Predictions of a model fitted to DFT for possibly hypothetical materials (not simulated directly)

* ZrI2 [No. 2]: ML-r2SCAN+rVV10 estimated gap slope with log volume 1.14 eV
* VON [No. 12]: ML-r²SCAN estimated gap slope with log volume 0.00 eV
* Zn8Ti7SnN16 [No. 1]: ML-r²SCAN estimated gap slope with log volume -0.96 eV
* C10H18O10Pb [No. 2]: ML-r2SCAN+rVV10 estimated gap slope with log volume 1.03 eV
* MgBe4Zn4CdN6 [No. 164]: ML-r²SCAN estimated gap slope with log volume -1.69 eV
* TlV3O6(SeO3)2 [No. 173]: ML-r2SCAN+rVV10 estimated gap slope with log volume 0.59 eV
* Ge3Si3O8(OH)2 [No. 2]: ML-r²SCAN estimated gap slope with log volume 1.46 eV
* CaSb2O6 [No. 148]: ML-r2SCAN+U estimated gap slope with log volume -3.98 eV
* Ag2Co2WO6 [No. 12]: ML-r2SCAN+U estimated gap slope with log volume 0.95 eV
* C7H4Ag2O6Te [No. 2]: ML-r2SCAN+rVV10 estimated gap slope with log volume 1.31 eV
* In4SiO8 [No. 12]: ML-r²SCAN estimated gap slope with log volume -5.07 eV
* Ba4TeSe3 [No. 13]: ML-r2SCAN+rVV10 estimated gap slope with log volume 1.94 eV
* SiGe4Te2Ir2Se3S6 [Fdd2]: ML-r2SCAN+rVV10 estimated gap slope with log volume 0.39 eV
* inverse spinel NiAl2O4 [No. 91]: ML-r2SCAN+U estimated gap slope with log volume -1.34 eV
* RbV5S8 [Cm]: ML-r²SCAN estimated gap slope with log volume 0.65 eV
* Sr4ZnO5 [I4/m]: ML-r²SCAN estimated gap slope with log volume -4.61 eV
* Ca6Ge2O [P21/c]: ML-r²SCAN estimated gap slope with log volume 0.03 eV
* K2PbThS4 [No. 10]: ML-r2SCAN+rVV10 estimated gap slope with log volume 2.88 eV
* YMnInSe3 [No. 11]: ML-r2SCAN+rVV10 estimated gap slope with log volume 4.14 eV
* CoSc6O12 [No. 148]: ML-r2SCAN+U estimated gap slope with log volume 0.12 eV
* K2Te3 [Cmc21]: ML-r2SCAN+rVV10 estimated gap slope with log volume 0.53 eV
* Ba2Sb2O7 [No. 74]: ML-r²SCAN estimated gap slope with log volume -7.80 eV
* BaSrAlGeN [P21/m]: ML-r2SCAN+rVV10 estimated gap slope with log volume 0.42 eV
* PtSiO4 [Cmcm]: ML-r²SCAN estimated gap slope with log volume -3.01 eV